Learned estimates of DFT results for known or invented materials

## Na4TeO5(-111) surface (P-1), from the bulk band edges
ML-HSE results
VBM depth below vacuum: 6.16 eV

## ZnAl4As4Se(11-20) surface (R3m), from the bulk band edges
ML-HSE results
VBM depth below vacuum: 5.77 eV

## TeSe2(10-17) surface (R-3m), from the bulk band edges
ML-r2SCAN+rVV10 results
VBM depth below vacuum: 5.28 eV

## Li3Mg5PbBi3(11-20) surface (R3m), from the bulk band edges
ML-r²SCAN results
VBM depth below vacuum: 4.00 eV

## RaZrV2O8(0001) surface (P-3m1), from the bulk band edges
ML-r²SCAN results
VBM depth below vacuum: 5.82 eV

## Ba2GdO3Br (P4/nmm), (001) surface, from the bulk band edges
ML-r²SCAN results
VBM depth below vacuum: 6.05 eV

## In2WO6(100) surface (P42/mnm), from the bulk band edges
ML-r²SCAN results
VBM depth below vacuum: 8.16 eV

## BaV(SO4)2(10-10) surface (P-3), from the bulk band edges
ML-HSE results
VBM depth below vacuum: 5.87 eV

## MoSO6(010) surface (Ccce), from the bulk band edges
ML-r²SCAN results
VBM depth below vacuum: 8.69 eV

## Sc2Pd3S8(021) surface (Pbam), from the bulk band edges
ML-r²SCAN results
VBM depth below vacuum: 5.93 eV

## Li2Ni4V6O18·2H2O(100) surface (P-1), from the bulk band edges
ML-r²SCAN results
VBM depth below vacuum: 5.43 eV

## ScGaS3(010) surface (Cmc21), from the bulk band edges
ML-r2SCAN+rVV10 results
VBM depth below vacuum: 6.70 eV

## scheelite yttrium phosphate(001) surface, from the bulk band edges
ML-HSE results
VBM depth below vacuum: 8.70 eV

## InSnTe3 (P-31m), (10-11) surface, from the bulk band edges
ML-r2SCAN+rVV10 results
VBM depth below vacuum: 5.38 eV

## SnGeS3(001) surface (C2/m), from the bulk band edges
ML-r2SCAN+rVV10 results
VBM depth below vacuum: 5.59 eV

## Sr4MnTiO8(010) surface (Cmmm), from the bulk band edges
ML-r2SCAN+U results
VBM depth below vacuum: 3.88 eV

## Ba3Gd2N4(100) surface (P21/c), from the bulk band edges
ML-r²SCAN results
VBM depth below vacuum: 1.99 eV

## SiO2 (C2221), (110) surface, from the bulk band edges
ML-HSE results
VBM depth below vacuum: 10.42 eV

## Eu2RhNbO6(011) surface (P21/c), from the bulk band edges
ML-r²SCAN results
VBM depth below vacuum: 3.06 eV

## Cs2AgYBr6(110) surface (Fm-3m), from the bulk band edges
ML-HSE results
VBM depth below vacuum: 7.29 eV

## GaHf2TaO8(100) surface (Imm2), from the bulk band edges
ML-r²SCAN results
VBM depth below vacuum: 7.62 eV

## monoclinic gadolinium tungstate(010) surface, from the bulk band edges
ML-HSE results
VBM depth below vacuum: 8.82 eV

## BiGaO3(110) surface (Pnma), from the bulk band edges
ML-HSE results
VBM depth below vacuum: 6.36 eV

## La3PrGa2Hg3S12(011) surface (P-1), from the bulk band edges
ML-HSE results
remark: 4f levels left out
VBM depth below vacuum: 6.38 eV

## Mg2ZnO3(101) surface (I4/mmm), from the bulk band edges
ML-HSE results
VBM depth below vacuum: 5.70 eV

## BiNF3(20-1) surface (C2/c), from the bulk band edges
ML-r²SCAN results
VBM depth below vacuum: 8.26 eV

## SrGeSe2(111) surface (P1), from the bulk band edges
ML-r²SCAN results
VBM depth below vacuum: 4.57 eV

## SrMg2As2(0001) surface (P-3m1), from the bulk band edges
ML-r2SCAN+rVV10 results
VBM depth below vacuum: 3.97 eV

## RaCuSi2O6(001) surface (I4/mmm), from the bulk band edges
ML-HSE results
VBM depth below vacuum: 4.66 eV

## Ba5SiSe4Br6 (C2/c), (110) surface, from the bulk band edges
ML-r2SCAN+rVV10 results
VBM depth below vacuum: 5.76 eV

## Na5SiO4 (Pnnm), (110) surface, from the bulk band edges
ML-r²SCAN results
VBM depth below vacuum: 2.56 eV

## ZnCoS2 (P21/c), (10-1) surface, from the bulk band edges
ML-r²SCAN results
VBM depth below vacuum: 5.84 eV